These calculated values have been blurred a little, so none is exact

Formula	Space group	Case	Method	Remark	Result
wurtzite AlN	-	complex formed by a Ga-for-Al substitution and a Ga-for-Al substitution	approximate HSE06	-	pair binding energy (positive = bound) for Ga_Al^0 + Ga_Al^0 -> (Ga_Al–Ga_Al)^0 0.04 eV
alpha-quartz SiO2	P3221	As on Si's site next to Ge on Si's site	approximate HSE06	-	pair binding energy (positive = bound) for As_Si^-1 + Ge_Si^0 -> (As_Si–Ge_Si)^-1 -0.54 eV
diamond (C)	-	complex formed by substitutional Ge and substitutional N	approximate HSE06	-	pair binding energy (positive = bound) for Fermi energy at mid-gap 1.24 eV
4H-SiC	-	complex formed by a Sc-for-Si substitution and a H interstitial	approximate HSE06	-	pair binding energy (positive = bound) for neutral pair from neutral constituents 3.28 eV
zinc-blende BN	-	complex formed by a Mg-for-B substitution and a H interstitial	approximate HSE06	-	pair binding energy (positive = bound) for Fermi energy at mid-gap 1.96 eV
2H-MoS2	-	sulfur divacancy	approximate HSE06	-	pair binding energy (positive = bound) for Fermi energy at the valence band edge 0.04 eV
ordered Hf0.5Zr0.5O2	Pc	complex formed by a Ta-for-Hf substitution and an Y-for-Zr substitution, compositionally ordered alloy	approximate HSE06	some electrons of Ta_Hf–Y_Zr(-3) may be the host's own	pair binding energy (positive = bound) for Ta_Hf^-2 + Y_Zr^-1 -> (Ta_Hf–Y_Zr)^-3 -0.08 eV
wurtzite ZnO	P63mc	complex formed by a N-for-O substitution and a S-for-O substitution	approximate HSE06	N_O–S_O can rearrange into a lower defect	pair binding energy (positive = bound) for N_O^0 + S_O^0 -> (N_O–S_O)^0 0.14 eV
m-ZrO2	-	complex formed by a Nb-for-Zr substitution and a Zr monovacancy	approximate HSE06	the host may rearrange around Nb_Zr–v_Zr(+1); the host may rearrange around v_Zr(0); v_Zr can rearrange into a lower defect	pair binding energy (positive = bound) for Nb_Zr^+1 + V_Zr^0 -> (Nb_Zr–V_Zr)^+1 0.02 eV
rhombohedral LaAlO3	-	complex formed by a Mg-for-Al substitution and a La monovacancy	approximate HSE06	the host may rearrange around Mg_Al–v_La(+1); a lower state of Mg_Al–v_La(+1) may be missing	pair binding energy (positive = bound) for Mg_Al^0 + V_La^+1 -> (Mg_Al–V_La)^+1 1.59 eV
bixbyite In2O3	-	complex formed by a Hf-for-In substitution and a Ti-for-In substitution	approximate HSE06	-	pair binding energy (positive = bound) for Hf_In^+1 + Ti_In^+1 -> (Hf_In–Ti_In)^+2 -0.22 eV
wurtzite GaN	P63mc	complex formed by a Be-for-Ga substitution and a Fe-for-Ga substitution	approximate HSE06	-	pair binding energy (positive = bound) for neutral pair from neutral constituents 0.34 eV
diamond cubic Si	Fd-3m	Bi on Si's site next to Se on Si's site	approximate HSE06	-	pair binding energy (positive = bound) for neutral pair from neutral constituents 0.76 eV
InGaZnO4	P2/m	complex formed by a W-for-In substitution and a Zn antisite on the Ga site, compositionally ordered alloy	approximate HSE06	W_In(+3) may not be converged	pair binding energy (positive = bound) for Fermi energy at mid-gap 0.73 eV
monoclinic HfO2	-	complex formed by a Mg-for-Hf substitution and an Y-for-Hf substitution	approximate HSE06	the host may rearrange around Mg_Hf–Y_Hf(+2); the host may rearrange around Mg_Hf(+1); the host may rearrange around Y_Hf(+1)	pair binding energy (positive = bound) for Mg_Hf^+1 + Y_Hf^+1 -> (Mg_Hf–Y_Hf)^+2 1 eV
zinc-blende Si0.5Ge0.5	-	germanium–silicon divacancy, compositionally ordered alloy	approximate HSE06	v_Ge–v_Si(0) can rearrange into a lower defect; v_Ge–v_Si can rearrange into a lower defect; v_Ge(0) can rearrange into a lower defect	pair binding energy (positive = bound) for neutral pair from neutral constituents 1.58 eV
Si2N2O	Cmc21	vacancy of O next to a vacancy of O	approximate HSE06	-	pair binding energy (positive = bound) for V_O^-1 + V_O^0 -> (V_O–V_O)^-1 1 eV
cubic Y2O3	Ia-3	complex formed by a Ge-for-Y substitution and a Hf-for-Y substitution	approximate HSE06	-	pair binding energy (positive = bound) for Ge_Y^-1 + Hf_Y^+1 -> (Ge_Y–Hf_Y)^0 0.66 eV
α-Al2O3	-	complex formed by a C-for-O substitution and an O monovacancy	approximate HSE06	C_O–v_O(+6) can rearrange into a lower defect; the host may rearrange around C_O–v_O(+6); C_O–v_O(+6) may not be converged; C_O(+4) may not be converged	pair binding energy (positive = bound) for C_O^+4 + V_O^+2 -> (C_O–V_O)^+6 -2.36 eV
zinc-blende GaAs	-	complex formed by an In-for-Ga substitution and a Ga monovacancy	approximate HSE06	In_Ga–v_Ga can rearrange into a lower defect; v_Ga can rearrange into a lower defect	pair binding energy (positive = bound) for In_Ga^0 + V_Ga^-2 -> (In_Ga–V_Ga)^-2 -0.04 eV
β-Ga2O3	C2/m	Sn on Ga's site next to Sn on Ga's site	approximate HSE06	-	pair binding energy (positive = bound) for Fermi energy at mid-gap -0.37 eV
diamond-cubic Ge	Fd-3m	complex formed by substitutional B and substitutional N	approximate HSE06	-	pair binding energy (positive = bound) for B_Ge^-1 + N_Ge^0 -> (B_Ge–N_Ge)^-1 -0.25 eV
2H-WSe2	P63/mmc	O on Se's site next to a vacancy of W	approximate HSE06	-	pair binding energy (positive = bound) for O_Se^0 + V_W^0 -> (O_Se–V_W)^0 0.23 eV
CuAu-I ordered InGaAs2	P-4m2	C on As's site next to Zn on Ga's site, an ordered alloy	approximate HSE06	-	pair binding energy (positive = bound) for C_As^-1 + Zn_Ga^-1 -> (C_As–Zn_Ga)^-2 -0.24 eV